At the ML-r²SCAN level, a neutral vacancy on the O sublattice (V_O) in AsGa2O8Sb (space group Amm2) (O-rich) shows a defect formation energy of 2.13 eV.